Estimated by a model fitted to DFT

Pd4Se(100) [P-421c] covered by ZrRu(110) [Pm-3m] by estimated r2SCAN+rVV10 -> separation work 4.25 J m-2
R-3c GaF3(10-14) on Pm-3m TlBr(110) by estimated r2SCAN+rVV10 -> separation work 0.41 J m-2
BiTi8O7(010) [Cmmm] covered by BaMoO3(100) [Pm-3m] by estimated r2SCAN+rVV10 -> separation work 1.43 J m-2
SrCN2(11-20) [R-3m] covered by PtCoO2(01-12) [R-3m] by estimated r2SCAN+rVV10 (remark: this method failed a lab check: work of separation) -> separation work 1.53 J m-2
Y3Ge5(011) [Fdd2] covered by Ag(100) [Fm-3m] by estimated r2SCAN+rVV10 -> separation work 1.73 J m-2
PbZrO3(001) [Pbam] covered by Al(110) [Fm-3m] by estimated r2SCAN+rVV10 (remark: this method failed a lab check: work of separation) -> separation work 1.37 J m-2
CuCl(110) [F-43m] covered by Cu2O(111) [Pn-3m] by estimated r2SCAN+rVV10 -> separation work 0.89 J m-2
InN(10-10) [P63mc] covered by CaH2(001) [Pnma] by estimated r2SCAN+rVV10 -> separation work 1.92 J m-2
CuPd(110) coating on ZrO2-ended BaZrO3(001) (cubic perovskite type) by estimated r2SCAN+rVV10 (remark: this method failed a lab check: a work of adhesion's change between two substrates) -> ideal work of separation (W_sep) 1.35 J m-2
Mg(0001) coating on ZrSi(111) (FeB type) by estimated r2SCAN+rVV10 (remark: this method has passed no lab check, and failed one on pairs that react) -> ideal work of separation (W_sep) 1.82 J m-2
BaHBr(001) [P4/nmm] covered by ZrN(100) [Fm-3m] by estimated r2SCAN+rVV10 (remark: this method failed a lab check: work of separation) -> separation work 0.62 J m-2
BaSiN2(010) [Cmce] covered by Ir3Si4(100) [Pnma] by estimated r2SCAN+rVV10 (remark: this method failed a lab check: work of separation) -> separation work 0.65 J m-2
GaN(100) [F-43m] covered by CaS(100) [Fm-3m] by estimated r2SCAN+rVV10 -> separation work 1.11 J m-2
C2/m Ni3Sn4(100) on P6/mmm FeSn(20-21) by estimated r2SCAN+rVV10 -> separation work 2.37 J m-2
Nb3Se4(10-10) [P63/m] covered by NiGe(001) [Pnma] by estimated r2SCAN+rVV10 -> separation work 1.53 J m-2
HgCdTe2(100) [P-4m2] [zincblende (110)] covered by Nb3B4(001) [Immm] by estimated r2SCAN+rVV10 (remark: this method failed a lab check: work of separation) -> separation work 2.24 J m-2
R3m NiS(02-21) on Fd-3m Si(110) by estimated r2SCAN+rVV10 (remark: this method failed a lab check: work of separation) -> separation work 2.08 J m-2
W(111) [Pm-3n] covered by YH2(111) [Fm-3m] by estimated r2SCAN+rVV10 -> separation work 3.15 J m-2
CuZn(110) coating on K-ended KMgF3(001) (cubic perovskite type) by estimated r2SCAN+rVV10 (remark: this method failed a lab check: a work of adhesion's change between two substrates) -> ideal work of separation (W_sep) 0.28 J m-2
SrIn2O4(001) [Pnma] covered by MgAl2Se4(0001) [R-3m] by estimated r2SCAN+rVV10 -> separation work 0.38 J m-2
Na2O(111) [Fm-3m] covered by Pt2B(0001) [P63/mmc] by estimated r2SCAN+rVV10 (remark: this method failed a lab check: work of separation) -> separation work 0.84 J m-2
Ca(100) [Fm-3m] covered by ThIr5(10-10) [P6/mmm] by estimated r2SCAN+rVV10 -> separation work 3.17 J m-2
CaIn2P2(0001) [P63/mmc] covered by HfTe2(0001) [P-3m1] by estimated r2SCAN+rVV10 (remark: this method failed a lab check: work of separation) -> separation work 0.91 J m-2
AgScO2(0001) [R-3m] covered by TiTe2(0001) [P-3m1] by estimated r2SCAN+rVV10 (remark: this method failed a lab check: work of separation) -> separation work 1.02 J m-2